Predictions of a model fitted to DFT for known or invented materials (not simulated directly)

When Fm-3m KCl(100) on Pca21 HfO2(100) is calculated with ML-r2SCAN+rVV10 with HSE06 band edges, the valence offset (film less substrate) is 0.1 eV.